Surrogate-model predictions

1. TiIr3(111)/Pt(111) interface: ML-predicted r2SCAN+rVV10 work of separation W_sep 5.39 J/m^2
2. Ag3Sn(001)/TaB(001) interface: ML-predicted r2SCAN+rVV10 work of separation W_sep 2.61 J/m^2